# Approximate values from a learned model for real and hypothetical materials (not calculations)

According to ML-r²SCAN, TaHfSi₄ [F4̄3m] has a transverse wave speed c_T of 3.61 km s⁻¹.